Machine-learning estimates, not calculations

ML-predicted r2SCAN+rVV10 run on K2SO4 (001)/GeS (100) finished: separation work = 0.25 J m⁻²
ML-predicted r2SCAN+rVV10 run on R-3 CrGeTe3(0001) on Fd-3m ZnAl2S4(111) finished: separation work = 0.56 J m⁻²
ML-predicted r2SCAN+rVV10 run on Ce(001) on GeO2(100) (rutile structure) (remark: this method failed a lab check: a work of adhesion's change between two substrates) finished: ideal work of separation (W_sep) = 4.19 J m⁻²
ML-predicted r2SCAN+rVV10 run on Al (100)/SrHg (110) finished: separation work = 1.62 J m⁻²
ML-predicted r2SCAN+rVV10 run on Mo2GaC (0001)/Sr2B2O5 (001) (remark: this method failed a lab check: work of separation) finished: separation work = 1.35 J m⁻²
ML-predicted r2SCAN+rVV10 run on Mg (10-11)/ZnSe (110) (remark: this method failed a lab check: work of separation) finished: separation work = 0.92 J m⁻²
ML-predicted r2SCAN+rVV10 run on Pb (001) coating on Nb-terminated aluminium diboride-structured NbB2 (0001) (remark: this method has passed no lab check, and failed one on pairs that react) finished: ideal work of separation (W_sep) = 2.63 J m⁻²
ML-predicted r2SCAN+rVV10 run on K2S (111)/CaCN2 (01-12) finished: separation work = 0.26 J m⁻²
ML-predicted r2SCAN+rVV10 run on Ag (111) coating on Ta-terminated 211 MAX-structured Ta2AlC (0001) (remark: this method has passed no lab check, and failed one on pairs that react) finished: ideal work of separation (W_sep) = 3.14 J m⁻²
ML-predicted r2SCAN+rVV10 run on GaAs (100)/SrTiO3 (110) finished: separation work = 0.84 J m⁻²
ML-predicted r2SCAN+rVV10 run on Pm-3m SrTl(110) on P63/mmc InGaO3(11-20) (remark: this method failed a lab check: work of separation) finished: separation work = 2.02 J m⁻²
ML-predicted r2SCAN+rVV10 run on VRh3 (100)/ThTe (110) finished: separation work = 3.35 J m⁻²
ML-predicted r2SCAN+rVV10 run on BeSe (111)A/cubic ZnS (111)A finished: separation work = 1.13 J m⁻²
ML-predicted r2SCAN+rVV10 run on Pb3O4 (100)/Ho2O2Se (0001) finished: separation work = 0.82 J m⁻²
ML-predicted r2SCAN+rVV10 run on Pm-3m FeCo(110) on Fd-3m Mg2GeO4(110) (remark: this method failed a lab check: work of separation) finished: separation work = 1.81 J m⁻²
ML-predicted r2SCAN+rVV10 run on ScPd3 (111)/WC (11-20) finished: separation work = 4.16 J m⁻²
ML-predicted r2SCAN+rVV10 run on ScGe (111)/NbRu (110) finished: separation work = 3.64 J m⁻²
ML-predicted r2SCAN+rVV10 run on BaSb2O6 (10-12)/BiOCl (001) finished: separation work = 0.48 J m⁻²
ML-predicted r2SCAN+rVV10 run on Al (001) coating on matlockite-structured BiOCl (001) (remark: this method failed a lab check: a work of adhesion's change between two substrates) finished: ideal work of separation (W_sep) = 0.28 J m⁻²
ML-predicted r2SCAN+rVV10 run on P63/mmc Hf(0001) on I4/mmm NbPd3(112) finished: separation work = 4.44 J m⁻²
ML-predicted r2SCAN+rVV10 run on MgAg (100)/PrCuS2 (001) (remark: this method failed a lab check: work of separation) finished: separation work = 1.06 J m⁻²
ML-predicted r2SCAN+rVV10 run on Ga (001)/Ge (110) (remark: this method failed a lab check: work of separation) finished: separation work = 1.46 J m⁻²
ML-predicted r2SCAN+rVV10 run on Fm-3m La(111) on Pna21 CdP2(100) (remark: this method failed a lab check: work of separation) finished: separation work = 1.75 J m⁻²
ML-predicted r2SCAN+rVV10 run on TaSi2 (10-10)/TmIn3 (110) finished: separation work = 2.76 J m⁻²